These calculated values have been blurred a little, so none is exact.

For the electron barrier from Mo0.5W0.5Te2 into PbI2 for 1L-PbI2/1L-MoxW1−xTe2 (x = 0.5), the approximate r2SCAN+rVV10 with HSE06 band edges value is -0.12 eV.
For In0.125Ga0.875As/GaAs0.9375Sb0.0625 on In0.0625Al0.9375As(001), the hole barrier from In0.125Ga0.875As into GaAs0.9375Sb0.0625 expected from approximate HSE06+SOC is about -0.09 eV.
According to approximate r2SCAN, the (4+/5+) transition level above the valence band for a N–Nb defect pair (N(O)–Nb(Hf)) in monoclinic HfO2 (P21/c, monoclinic) (remark: the host may rearrange around N_O–Nb_Hf(+4)) equals 0.40 eV.
Here the binding energy Eb (positive if bound) for neutral defects for a B–vacancy defect pair (B(C)–V(Si)) in β-SiC (remark: B_C–v_Si(0) can rearrange into a lower defect; v_Si can rearrange into a lower defect) is given by approximate HSE06 as about 2.37 eV.
